ML-r²SCAN+rVV10 predicts that melt-quenched amorphous Ag$_{61}$In$_4$Se$_{35}$ (remark: a learned potential made the glass) has a material density of 7.61 g/cm^3.

ML-r²SCAN+rVV10 with HSE06 band edges predicts that Sc$_4$C$_3$(100) [I$\bar{4}$3d] grown on AlInN$_2$(010) [Pmc2$_1$] [wurtzite (10-10)] has a valence-band offset (Sc$_4$C$_3$ minus AlInN$_2$) of 2.25 eV.

ML-hybrid DFT (HSE06) predicts that cubic Rb$_2$TlCrF$_6$ (#225) has a predicted E$_{gap}$ of 5.45 eV.

ML-DFT (r2SCAN) gives tetragonal Li$_2$PbZnO$_4$ (#82) a CBM effective mass of 0.36 m_0.

ML-DFT (r2SCAN) gives rhombohedral Li$_{18}$PaMn$_3$O$_{18}$ (#155) a ΔE$_f$ of -2.23 eV atom⁻¹.

ML-DFT (r2SCAN) predicts that monoclinic VFe$_5$Pd$_6$ (#10) has a predicted E$_{gap}$ of 0.00 eV.

ML-DFT (r2SCAN) gives the crystalline Zr$_3$TiN$_4$–Al$_2$O$_3$ interface, interfacial oxygen 2 nm⁻² (remark: a learned potential made the glass) a work of separation with slabs frozen at the interface geometry of 3.33 J m-2.

ML-DFT (r2SCAN) gives the ReTi–Al$_2$O$_3$ interface (remark: a learned potential made the glass; this method failed a lab check) an effective metal work function of 3.80 eV.

ML-hybrid DFT (HSE06) predicts that the triclinic CuMoF$_6$ (010) surface (#2) (from the bulk band edges) has an ionization potential of 8.00 eV.

ML-hybrid DFT (HSE06) gives N$_{\mathrm{O}}$ in orthorhombic LaAs$_3$O$_9$ (#20) (remark: further charges may be stable) a (0/-) level relative to the valence band maximum of 2.40 eV.

ML-hybrid DFT (HSE06) predicts that Ca3GeO5 (I4/mcm) has a predicted E$_{gap}$ of 4.60 eV.

ML-r²SCAN with HSE06 band edges predicts that YRh$_2$ in contact with Si(110), with Au segregated at the interface (remark: this method failed a lab check) has an electron Schottky barrier of 0.55 eV.